TaSi2 (10-10) grown on Ba2SnO4 (001) | ML-r2SCAN+rVV10 (remark: this method failed a lab check) | work of separation 1.47 J m⁻²
(310)-oriented Cr3Ga2Ge4 surface (Fdd2) | ML-DFT-r2SCAN | E_vac − EF 4.34 eV